Surrogate-model predictions

Q: What does estimated r2SCAN meta-GGA give for P$_\text{i}$ migration in bixbyite yttrium oxide (-1 charge state)?
A: The migration barrier is 1.34 eV.

Q: What does ML-predicted HSE06 hybrid DFT give for Sb migration by the interstitial mechanism in LiTaO3 (R3c) (rhombohedral, charge -1)?
A: The migration barrier is 0.8 eV.

Task: estimate the estimated HSE06 hybrid DFT result for Cd$_\text{i}$ migration in MgO (magnesium oxide) (neutral).
Answer: migration barrier 0.79 eV

Task: estimate the surrogate HSE06 hybrid DFT result for O-vacancy-assisted migration of O-site Br in bixbyite indium oxide (+3 charge state).
Answer: migration barrier 2.18 eV

Q: What does surrogate HSE06 hybrid DFT give for Al-vacancy-assisted migration of Al-site Hf in AlN (aluminum nitride) (-2 charge state)?
A: The migration barrier is 2.68 eV.

Q: What does surrogate HSE06 hybrid DFT give for Mo migration by the interstitial mechanism in ZnO (P63mc) (wurtzite, charge +4)?
A: The migration barrier is 1.41 eV.

Q: What does estimated r2SCAN meta-GGA give for Sc-vacancy-assisted migration of Sc-site Cu in bixbyite scandium oxide (-4 charge state)?
A: The migration barrier is 2.38 eV.

Q: What does surrogate HSE06 hybrid DFT give for Ca$_\text{i}$ migration in rhombohedral lanthanum aluminate (+2 charge state)?
A: The migration barrier is 1.45 eV.

Q: What does ML-r2SCAN meta-GGA give for Ni-vacancy-assisted migration of Ni-site Ag in fluorite-type nickel disilicide?
A: The migration barrier is 3.71 eV.

Task: estimate the estimated r2SCAN meta-GGA result for Mo migration by the interstitial mechanism in GeO2 (P42/mnm) (rutile, charge 0).
Answer: migration barrier 1.66 eV

Q: What does estimated r2SCAN meta-GGA give for In$_\text{i}$ migration in fluorite-type calcium fluoride (+3 charge state)?
A: The migration barrier is 2.29 eV.

Task: estimate the surrogate HSE06 hybrid DFT result for Al-vacancy-assisted migration of Al-site Na in corundum alumina (-5 charge state).
Answer: migration barrier 2.47 eV

Task: estimate the ML-predicted r2SCAN meta-GGA result for Ir-vacancy-assisted migration of Ir-site Pd in Ir (iridium).
Answer: migration barrier 2.48 eV

Task: estimate the estimated r2SCAN meta-GGA result for La migration by the interstitial mechanism in BN (P63/mmc) (hexagonal, charge +3).
Answer: migration barrier 0.96 eV

Q: What does ML-r2SCAN meta-GGA give for Si-vacancy-assisted migration of Si-site Pt in C54 titanium disilicide?
A: The migration barrier is 1.6 eV.

Q: What does surrogate r2SCAN meta-GGA give for Si migration by the interstitial mechanism in SnO (P4/nmm) (tetragonal, charge -2)?
A: The migration barrier is 0.92 eV.

Task: estimate the ML-predicted HSE06 hybrid DFT result for N$_\text{i}$ migration in ordered ferroelectric HZO (+5 charge state).
Answer: migration barrier 1.32 eV

Task: estimate the ML-predicted r2SCAN meta-GGA result for S migration by the interstitial mechanism in YOF (R-3m) (rhombohedral, charge +2).
Answer: migration barrier 1.43 eV

Task: estimate the estimated r2SCAN meta-GGA result for Co migration by the interstitial mechanism in SiGe (F-43m) (ordered zinc-blende, charge +2).
Answer: migration barrier 0.57 eV

Q: What does surrogate r2SCAN meta-GGA give for Si-vacancy-assisted migration of Si-site Co in 3C-silicon carbide (+1 charge state)?
A: The migration barrier is 5.49 eV.

Q: What does ML-predicted r2SCAN meta-GGA give for Ti-vacancy-assisted migration of Ti-site Na in rock-salt titanium carbide?
A: The migration barrier is 4.64 eV.

Task: estimate the estimated r2SCAN meta-GGA result for Ta-vacancy-assisted migration of Ta-site Mg in bcc tantalum.
Answer: migration barrier 0.82 eV

Task: estimate the estimated r2SCAN meta-GGA result for Bi$_\text{i}$ migration in monoclinic hafnium oxide (+1 charge state).
Answer: migration barrier 2.16 eV

Task: estimate the ML-estimated HSE06 hybrid DFT result for Br$_\text{i}$ migration in bulk 2H-tungsten disulfide (-1 charge state).
Answer: migration barrier 1.06 eV